# Properties predicted by machine learning

With ML-r²SCAN, we obtain for Ca2GeSe3 (#8) a r2SCAN electronic dielectric constant of 8.6.
With ML-HSE, we obtain for the (112) surface of Ca3MgO4 (P4/mmm) (from the bulk band edges) an ionization energy of 4.99 eV.